Task: estimate the ML-r2SCAN+rVV10 result for Tm2MgO4 (Fd-3m).
Answer: vibrational Helmholtz free energy at 100 K 59.5 meV/atom